In place of calculations or measurements, all entries below give a machine-learned model's estimate of what the named method would yield. Some random noise has been added.

The energy of segregation (dopant at the optimal interface site minus dopant in the semiconductor) that estimated r²SCAN assigns to S substituting for Si at an interface site in the Hf3Si2/Si(100) stack (remark: an idealized interface) is -2.63 eV.
For Sc at an interstitial site at the interface of Si(100) with an overlayer of Ta (remark: an idealized interface), the best-site segregation energy expected from estimated r²SCAN is -2.09 eV.
The estimated r²SCAN number for the segregation energy (final minus initial energy as the dopant leaves the semiconductor interior for the best interface site) of interstitial C placed at the Na-on-Si(100) interface (remark: an idealized interface) is -1.6 eV.
Modelling the Ag interstitial at the interface of Si(100) with an overlayer of TaIr3 (remark: an idealized interface) with estimated r²SCAN, one finds that the interface segregation energy is -1.6 eV.
For the interfacial segregation energy for the Pd/Si(111) interface with a single Se atom replacing Si (remark: an idealized interface), the estimated r²SCAN value is -1.93 eV.
Estimated r²SCAN predicts the dopant segregation energy (best interface site relative to the semiconductor interior, negative if the interface is preferred) for the Mg_Si substitutional defect sitting between the Rh film and the Si(111) surface (remark: an idealized interface) to be -2.7 eV.
